In2Mn2O7 in Fd-3m
functional: ML-DFT (PBEsol)
elastic shear modulus: 103 GPa

K₃As in P6₃/mmc, #194
functional: ML-r²SCAN+rVV10
elastic shear modulus: 7.9 GPa

PrCu₂O₄ in Fmm2, #42
functional: ML-DFT (r2SCAN)
elastic shear modulus: 53 GPa

Cs₂Th₂SBr₃ in P-62m, #189
functional: ML-DFT (r2SCAN)
elastic shear modulus: 12.5 GPa